Approximate values from a learned model (not first-principles results).

We ran ML-HSE on Ge on As's site in GaAlAs2 (I-42d) (remark: further charges may be stable) and found that its (0/−) charge transition level above the VBM is 0.3 eV.
When a La dopant on a Na site in NaSb (P21/c, No. 14) is calculated with ML-r2SCAN+rVV10 with HSE06 band edges (remark: further charges may be stable), the (0/−) charge transition level above the VBM is 1.2 eV.
When an interstitial Ga atom in InNbO4 (indium niobate) (C2/c, No. 15) is calculated with ML-DD-RSH-CAM (remark: further charges may be stable), the (0/−) charge transition level above the VBM is 5.2 eV.
We ran ML-DD-RSH-CAM on a missing S atom in Ca2Cu2US5 (C2/m, No. 12) (remark: further charges may be stable) and found that its (0/−) charge transition level above the VBM is 2.0 eV.
We ran ML-r2SCAN with HSE06 band edges on a missing As atom in ZnGa2SiAs4 (I-42m, No. 121) (remark: further charges may be stable) and found that its (0/−) charge transition level above the VBM is 0.8 eV.
When Ba on the Pu site in NaBa2PuO6 (Fm-3m, No. 225) is calculated with ML-r2SCAN with HSE06 band edges (remark: further charges may be stable), the (0/−) charge transition level above the VBM is 1.4 eV.
When a N dopant on an O site in monoclinic Ba2BiSbO6 is calculated with ML-HSE (remark: further charges may be stable), the (0/−) charge transition level above the VBM is 0.6 eV.
When interstitial O in SrIn2O4 (Fd-3m) is calculated with ML-r2SCAN with HSE06 band edges (remark: further charges may be stable), the (0/−) charge transition level above the VBM is 2.5 eV.
When Ba on the O site in NaBa2ReO6 (I4/m, No. 87) is calculated with ML-r2SCAN with HSE06 band edges (remark: further charges may be stable), the (0/−) charge transition level above the VBM is 3.2 eV.
We ran ML-DD-RSH-CAM on a Mg dopant on an In site in Na2InAlTe4 (I-4, No. 82) (remark: further charges may be stable) and found that its (0/−) charge transition level above the VBM is 0.5 eV.
We ran ML-DD-RSH-CAM on a Li dopant on a Zn site in ZnSiAs2 (zinc silicon arsenide) (I-42d, No. 122) (remark: further charges may be stable) and found that its (0/−) charge transition level above the VBM is 0.0 eV.
When a K dopant on a Ba site in BaGeSiS4 (P21/m, No. 11) is calculated with ML-r2SCAN+rVV10 with HSE06 band edges (remark: further charges may be stable), the (0/−) charge transition level above the VBM is 0.8 eV.
We ran ML-r2SCAN with HSE06 band edges on an In dopant on a Si site in BaCa2Si3O9 (P-1, No. 2) (remark: further charges may be stable) and found that its (0/−) charge transition level above the VBM is 1.6 eV.
When a P dopant on a La site in La2Y3Mo3N11 (C2/c, No. 15) is calculated with ML-r2SCAN with HSE06 band edges (remark: further charges may be stable), the (0/−) charge transition level above the VBM is 2.7 eV.
When a C dopant on a N site in ZnZrN2 (I41/amd, No. 141) is calculated with ML-r2SCAN with HSE06 band edges (remark: further charges may be stable), the (0/−) charge transition level above the VBM is 0.4 eV.
We ran ML-r2SCAN with HSE06 band edges on a C dopant on a P site in CdGa4P4S (R3m, No. 160) (remark: further charges may be stable) and found that its (0/−) charge transition level above the VBM is 0.1 eV.